{"formula": "BaSrYTaO6", "sg": "Pc", "case": "(010) surface", "xc": "ML-DFT (r2SCAN)", "ionization energy [eV]": 5.52}
{"formula": "CaY2V2Si3O12", "sg": "I4_1/acd, no. 142", "case": "(101) surface", "xc": "ML-DFT (r2SCAN)", "ionization energy [eV]": 3.29}
{"formula": "BaTa2O6", "sg": "Pbcn, no. 60", "case": "(131) surface", "xc": "ML-DFT (r2SCAN)", "ionization energy [eV]": 6.74}
{"formula": "ScSbO3", "sg": "R3m, no. 160", "case": "(11-20) surface", "xc": "ML-DFT (r2SCAN)", "ionization energy [eV]": 5.95}
{"formula": "BaS4O13", "sg": "C2/c", "case": "(110) surface", "xc": "ML-DFT (r2SCAN)", "ionization energy [eV]": 8.70}
{"formula": "In2SnS", "sg": "I-42d, no. 122", "case": "(110) surface", "xc": "ML-DFT (r2SCAN)", "ionization energy [eV]": 4.79}
{"formula": "Cs7AsTe2", "sg": "P63/mmc", "case": "(10-10) surface", "xc": "ML-r2SCAN+rVV10", "ionization energy [eV]": 1.86}
{"formula": "YZr3Ni5Sb5", "sg": "P1", "case": "(02-1) surface", "xc": "ML-DFT (r2SCAN)", "ionization energy [eV]": 4.07}
{"formula": "Na4Cr3UO14", "sg": "P-1, no. 2", "case": "(-212) surface", "xc": "ML-DFT (r2SCAN)", "ionization energy [eV]": 7.30}
{"formula": "CaMn3O4", "sg": "Cmmm", "case": "(010) surface", "xc": "ML-DFT (r2SCAN)", "ionization energy [eV]": 3.46}
{"formula": "Cs2SiLa4O9", "sg": "C2", "case": "(100) surface", "xc": "ML-DFT (r2SCAN)", "ionization energy [eV]": 3.14}
{"formula": "VAs2O7", "sg": "Fdd2, no. 43", "case": "(100) surface", "xc": "ML-DFT (r2SCAN)", "ionization energy [eV]": 7.33}
{"formula": "LaInTa2O8", "sg": "P-1, no. 2", "case": "(001) surface", "xc": "ML-r2SCAN+rVV10", "ionization energy [eV]": 6.80}
{"formula": "SrSnV2O8", "sg": "P-3m1, no. 164", "case": "(01-12) surface", "xc": "ML-DFT (r2SCAN)", "ionization energy [eV]": 7.73}
{"formula": "PbCeFeTiO6", "sg": "P21", "case": "(001) surface", "xc": "ML-DFT (r2SCAN)", "ionization energy [eV]": 3.81}
{"formula": "TiO2", "sg": "I4/m", "case": "(001) surface", "xc": "ML-DFT (r2SCAN)", "ionization energy [eV]": 7.41}